Estimates for ideal, clean interfaces

KLaS2 (10-14) (R-3m) with an Ag (111) (Fm-3m) overlayer was studied in ML-r2SCAN+rVV10 (remark: this method failed a lab check: work of separation), where its work of separation equals 0.64 J/m². K2PtCl6 (111) (Fm-3m) with a BN (0001) (P63/mmc) overlayer was studied in ML-r2SCAN+rVV10, where its work of separation equals 0.27 J/m². Na2S (111) (Fm-3m) with a Cu3Au (111) (Pm-3m) overlayer was studied in ML-r2SCAN+rVV10 (remark: this method failed a lab check: work of separation), where its work of separation equals 0.56 J/m². Within ML-r2SCAN+rVV10, FeNi3 (110) (Pm-3m) with a WC (10-10) (P-6m2) overlayer is found to have a work of separation of 4.4 J/m². Ca4Al6O13 (100) (I-43m) with a ScAl3 (100) (Pm-3m) overlayer was studied in ML-r2SCAN+rVV10 (remark: this method failed a lab check: work of separation), where its work of separation equals 1.13 J/m². Fd-3m YNi2(100) on Fm-3m ScB12(100) was studied in ML-r2SCAN+rVV10, where its work of separation equals 4.17 J/m². Within ML-r2SCAN+rVV10, NbBO4 (110) (I41/amd) with a Tm (0001) (P63/mmc) overlayer (remark: this method failed a lab check: work of separation) is found to have a work of separation of 3.21 J/m². Pm-3n W(100) on Pm-3m Cu3Au(100) was studied in ML-r2SCAN+rVV10, where its work of separation equals 4.84 J/m². Within ML-r2SCAN+rVV10, AuSn (10-10) (P63/mmc) with a SrGa4 (103) (I4/mmm) overlayer is found to have a work of separation of 1.27 J/m². Within ML-r2SCAN+rVV10, PbTe (100) (Fm-3m) with a Mg2SiO4 (100) (Pnma) overlayer is found to have a work of separation of 0.62 J/m². Within ML-r2SCAN+rVV10, Er (10-10) (P63/mmc) with a TiSi2 (111) (Fddd) overlayer is found to have a work of separation of 3.15 J/m². Cmcm NbB(010) on Pm-3m MgAg(100) was studied in ML-r2SCAN+rVV10, where its work of separation equals 3.54 J/m². Fd-3m ScNi2(110) on P63/mmc PtSn(10-10) was studied in ML-r2SCAN+rVV10, where its work of separation equals 2.95 J/m². Within ML-r2SCAN+rVV10, RuSb2 (110) (Pnnm) with a BN (110) (F-43m) overlayer is found to have a work of separation of 0.55 J/m². BiVO4 (010) (Pbcn) with a Ta2O5 (100) (C2/c) overlayer was studied in ML-r2SCAN+rVV10, where its work of separation equals 1.47 J/m². Tm (10-11) (P63/mmc) with a MoTe2 (001) (P21/m) overlayer was studied in ML-r2SCAN+rVV10, where its work of separation equals 2.25 J/m².